Approximate values from a learned model for real and hypothetical materials (not first-principles results)

[ML-DFT (r2SCAN)] monoclinic Ac3NdPb4F28 in P2_1/c: effective mass (holes) = 21 m_0
[ML-hybrid DFT (HSE06)] hexagonal La2CS in P6_3/mmc: estimated band gap = 0.3 eV
[ML-hybrid DFT (HSE06)] triclinic Ni2As3Nb(PO4)6 in P1: estimated band gap = 3.4 eV
[ML-DFT (r2SCAN)] orthorhombic La2TlGaN4 in Cmcm, absolute temperature 300 K: phonon thermal conductivity of the isotopically pure crystal = 4 W/(m K)
[ML-DFT (r2SCAN)] YB in Pnma, (211) surface: electron work function = 2.9 eV
[ML-r2SCAN+U] tetragonal CrZr2O6 in I-42d: incompressibility = 225 GPa
[ML-r2SCAN+rVV10] Mo(110) coating on Ti-terminated Ti2SC(0001) (remark: this method failed a lab check): W_sep = 4.7 J/m²
[ML-DFT (r2SCAN)] tetragonal Nb4BS3(100) slab in I4/mmm: electron work function = 4.1 eV
[ML-DFT (r2SCAN)] cubic V4Sc3Al in Im-3m: incompressibility = 83 GPa
[ML-r2SCAN+rVV10 with HSE06 band edges] ML Bi2Te3/Pt3Sn(111) interface (remark: this method failed a lab check): electron Schottky barrier = -0.5 eV
[ML-r2SCAN+D3] amorphous Ga26Sb5S69 (remark: a learned potential made the glass): estimated Eg (without band tails) = 1.7 eV
[ML-DFT (r2SCAN)] Au3In on InP(110): interface energy = 0.4 J/m²
[ML-r2SCAN+rVV10] cubic Cd6Mn2O in Fm-3m: shear modulus G = 25 GPa
[ML-r2SCAN+rVV10 with HSE06 band edges] orthorhombic Rb2S3(110)/cubic SrO(100) interface: valence band offset Ev(film) − Ev(substrate) = 0.6 eV
[ML-r2SCAN+U, with HSE06's ε∞] cubic Zn2Fe3RhO8 in P4_332: static εr = 13
[an ML model of the study of adsorption in HSE06+D4 (starting from r2SCAN's structures)] orthorhombic Cu5Au3Se(010) slab in Cmcm: HSE06-D4 Ead of Cl = -0.1 eV